Estimates only: a machine-learned model predicted what each named method would give, and no value below is a calculation or measurement. Some random noise has been added.

Applied to a pair of adjacent defects in cubic BN comprising the Y_B substitutional defect and interstitial Ag, ML-estimated HSE06 gives the pair binding energy (energy of the isolated neutral defects minus that of the neutral pair) as 1.5 eV.
Entry for an extra S atom between lattice sites and the Be_Ti substitutional defect on neighbouring sites in anatase TiO2: ML-estimated HSE06 association energy (energy released on pairing, with all species neutral) = 2.43 eV.
[ML-estimated HSE06] The binding energy for the B interstitial and a single Pd atom replacing Zn on neighbouring sites in wurtzite ZnO (remark: all defects neutral) is 4.0 eV.
Note that the ML-estimated HSE06 binding energy (neutral pair relative to its separate neutral parts, positive if bound) for the nearest-neighbour configuration of Cr occupying one Mg site and the N_i defect in MgO (Fm-3m) is about 5.4 eV.
Turning to Mn at a site normally held by B with one Al atom in an interstitial position as its nearest neighbour in cubic BN, the ML-estimated HSE06 complex binding energy (sum of the two neutral formation energies minus that of the neutral pair) amounts to about 3.8 eV.
Based on ML-estimated HSE06, the pair binding strength (energy by which the neutral pair lies below its separate neutral constituents) for a defect pair in orthorhombic Si2N2O with the C_Si substitutional defect next to the Ge_Si substitutional defect is estimated at about 1.5 eV.
ML-estimated HSE06 puts the binding energy for Hf occupying one W site directly beside a single Hf adatom in monolayer WS2 (remark: all defects neutral) at 1.61 eV.
Next is one Cu atom in an interstitial position immediately neighbouring a single Si atom replacing Ga in zinc-blende GaP (remark: all defects neutral), where ML-estimated HSE06 puts the binding energy at 0.00 eV.
We report the ML-estimated HSE06 defect-pair binding energy for a pair of adjacent defects in rutile GeO2 comprising substitutional Sn on the Ge site and an empty O lattice site (remark: all defects neutral) as 0.1 eV.
Result for Sc substituting for Ce next to the Pt interstitial in fluorite CeO2, ML-estimated HSE06 level, neutral-state binding energy: 2.2 eV.
Note on the nearest-neighbour pair of the Mn interstitial and the Cu interstitial in Y2O3 (Ia-3): defect-pair binding energy (all species neutral, positive for attraction) with ML-estimated HSE06 is about 0.1 eV.
The ML-estimated HSE06 number for the defect-pair binding energy (all species neutral, positive for attraction) of Mn at an interstitial site as a nearest neighbour of an interstitial Cr atom in HfO2 (Pca21) is 1.3 eV.
We report the ML-estimated HSE06 neutral-state binding energy for the first-neighbour pair formed by interstitial Zn and Y occupying one B site in zinc-blende BAs as 1.6 eV.
Estimated neutral binding energy (referenced to the two isolated neutral defects, positive if pairing is favoured) for the N_O substitutional defect as a nearest neighbour of an interstitial Cu atom in bixbyite In2O3 (ML-estimated HSE06): 2.5 eV.
For a system consisting of Bi occupying one F site as a nearest neighbour of B substituting for Ca in fluorite CaF2 (remark: all defects neutral), the ML-estimated HSE06 pairwise binding energy is 6.6 eV.
